Machine-learned estimates follow: all values approximate what the named method would give, and none is a calculation or measurement. Some random noise has been added.

In surrogate r2SCAN, the interface segregation energy (lowest-energy interface site minus semiconductor bulk site) associated with the C interstitial at an interface site in the Lu3Si5 (AlB2 type with ordered vacancies)/Ge(111) stack (remark: an idealized interface) is about -2.75 eV.
The surrogate r2SCAN number for the segregation energy (best interface site versus semiconductor bulk, negative values favour pile-up) of the Sc interstitial placed at the HfGe2 (C49)-on-Ge(001) interface (remark: an idealized interface) is -1.7 eV.
For the Au (fcc)/Si(110) heterointerface hosting the Zr interstitial (remark: an idealized interface), the best-site segregation energy (interface minus semiconductor interior) expected from surrogate r2SCAN is -3.3 eV.
The surrogate r2SCAN result for the dopant segregation energy of an interstitial Sc atom placed at the Mg-on-Si(111) interface (remark: an idealized interface) is about -0.2 eV.
Our surrogate r2SCAN estimate of the segregation energy (final minus initial energy as the dopant leaves the semiconductor interior for the best interface site) for a single Pd interstitial at the junction of HfSi2 and Ge(001) (remark: an idealized interface) is -2.2 eV.
In surrogate r2SCAN, the segregation energy (best interface site versus semiconductor bulk, negative values favour pile-up) associated with the Au interstitial at the junction of Sc3In and Si(110) (remark: an idealized interface) is -2.3 eV.
Turning to amorphous Zn0.7Zr0.3O1.3 on Si(001) with an extra Nb atom between lattice sites at the interface (remark: an idealized interface; a learned potential made the glass), the surrogate r2SCAN segregation energy per dopant atom amounts to -1.21 eV.
At the surrogate r2SCAN level, the interface segregation energy (referenced to the dopant inside the semiconductor, negative if the best interface site attracts it) for the B-on-Ge substitution at the interface between Zn and Ge(001) (remark: an idealized interface) is 0.0 eV.
Going by surrogate r2SCAN, the interface segregation energy (referenced to the dopant inside the semiconductor, negative if the best interface site attracts it) for an interstitial Ru atom placed at the Pb-on-Si(111) interface (remark: an idealized interface) should be -1.3 eV.
Within the surrogate r2SCAN approximation, the segregation energy (negative when the best interface site is more stable than a site inside the semiconductor) for the Mo_i defect at the amorphous Ta0.9Nb0.1O2.5/Si(001) interface (remark: an idealized interface; a learned potential made the glass) takes the value -0.2 eV.
For reference, the surrogate r2SCAN minimum segregation energy (interface minus semiconductor interior, at the most favourable site) for the WIr/SiGe(001) heterointerface hosting interstitial vanadium (remark: an idealized interface) is about -2.4 eV.
The surrogate r2SCAN value of the dopant segregation energy (positive if the dopant prefers the semiconductor interior to every interface site) for a substitutional Si atom where Sc (hcp) meets Ge(110) (remark: an idealized interface) is -0.4 eV.
